# Surrogate-model predictions for materials that may not exist

With ML-r²SCAN+rVV10 with HSE06 band edges, we obtain for monolayer PdSe2 on In(001) (remark: this method failed a lab check) an n-type barrier height of 0.65 eV.
Calculations on Mg0.52Al0.37Ta0.05Si0.06Ox glass with ML-r2SCAN (remark: a learned potential made the glass) yield an estimated E_g including tail states of 3.88 eV.